# Values estimated by a neural network for materials that may not exist (not calculations)

Formula  Space group  Method  low-frequency dielectric constant
Rb2MgSn  P63/mmc  ML-DFT-r2SCAN  15
K2BaNa3Be3F13  P2_1/c, monoclinic  ML-DFT-r2SCAN  7
K2Na(NH2)3  P4_2/m, tetragonal  ML-DFT-r2SCAN  10
Ba2ZnMoO6  Cm, monoclinic  ML-r2SCAN+U  32
Cs3RbV2O7  C2/m, monoclinic  ML-r2SCAN and HSE06  8
PbRuCl6  C2/m, monoclinic  ML-r2SCAN and r2SCAN+rVV10  12
Sr2As2O7  P-1, triclinic  ML-DFT-r2SCAN  10
In27SbP26  F-43m  ML-DFT-r2SCAN  13
NaLiBiSbSe4  P2/m, monoclinic  ML-r2SCAN and r2SCAN+rVV10  85
LaZnAsO  P4/nmm  ML-r2SCANh  23
FrCs3Rb4Se4S12  P-1, triclinic  ML-r2SCAN and r2SCAN+rVV10  7
LiH2PO4  Pna2_1, orthorhombic  ML-DFT-r2SCAN  4.9